Estimated by a model fitted to DFT

Pa(101)/ZnO(0001)A by surrogate r2SCAN+rVV10 (remark: this method failed a lab check: work of separation) -> work of separation 4.5 J/m²
Cu(001) on ThO2(110) (fluorite structure) by surrogate r2SCAN+rVV10 (remark: this method failed a lab check: a work of adhesion's change between two substrates) -> work of separation 1.03 J/m²
Zn(0001) on Al2O3(11−20) (corundum structure) by surrogate r2SCAN+rVV10 (remark: this method failed a lab check: a work of adhesion's change between two substrates) -> work of separation 0.67 J/m²
CuGaSe₂(110)/tetragonal GeO₂(110) by surrogate r2SCAN+rVV10 -> work of separation 0.38 J/m²
HgIn(01-12)/Ni₅Ge₃(100) by surrogate r2SCAN+rVV10 -> work of separation 2.3 J/m²
HfO₂(001) (baddeleyite type)–Ir(001) interface by surrogate r2SCAN+rVV10 (remark: this method failed a lab check: a work of adhesion's change between two substrates) -> work of separation 1.82 J/m²
Ti₂O(0001)/AlB2-type YSi₂(10-11) by surrogate r2SCAN+rVV10 -> work of separation 3.42 J/m²
ZrN(100)/NbIr(100) by surrogate r2SCAN+rVV10 -> work of separation 3.4 J/m²
Pd₂₀Te₇(01-12)/Ag(100) by surrogate r2SCAN+rVV10 -> work of separation 2.07 J/m²
Fm-3m PbS(111) on I4/mmm Ba3In2O6(001) by surrogate r2SCAN+rVV10 -> work of separation 0.46 J/m²
Ta₅N₆(0001)/PrH₂(111) by surrogate r2SCAN+rVV10 -> work of separation 1.72 J/m²
MoN(10-10)/ferroelectric orthorhombic ZrO₂(100) by surrogate r2SCAN+rVV10 (remark: this method failed a lab check: work of separation) -> work of separation 1.85 J/m²